Formula  Symmetry  Functional  Remark  Result
amorphous silicon tin bismuth oxide (Si0.61Sn0.2Bi0.19O1.905)  -  ML-r2SCAN+rVV10  a learned potential made the glass  density ρ 4.23 g/cm³
K2SrBe2Cl8  R-3m  ML-r²SCAN  -  formation energy -2.16 eV per atom
RbAuI2  I-42d  ML-HSE  -  predicted energy gap 2.86 eV
amorphous zirconium silicon lead oxide (Zr0.58Si0.27Pb0.15O1.85)  -  ML-r²SCAN  a learned potential made the glass  static dielectric constant 16.5
a-S-Ge-Si (15 at.% Ge and 5 at.% Si, balance S)  -  ML-r2SCAN+D3  a learned potential made the glass  predicted Eg excluding tail states 2.49 eV
Sr2GeS9F6  P-1  ML-r2SCAN+rVV10 and HSE06  -  low-frequency dielectric constant 7.5
Rh(111) coating on MoSi2(101) (molybdenum disilicide structure)  -  ML-r2SCAN+rVV10  this method failed a lab check  work of interfacial separation per unit area 4.81 J m⁻²
La4FeBiTe12Rh2  P4/mmm  ML-r²SCAN  -  shear modulus G 24.3 GPa